These calculated values have been blurred a little, so none is exact

ferroelectric orthorhombic hafnium oxide, lanthanum–nitrogen defect pair (La_Hf–N_O) | approximate HSE06 hybrid DFT | binding energy of the complex for La_Hf′ + N_O^•• -> (La_Hf-N_O)^• (positive means attraction): 1.03 eV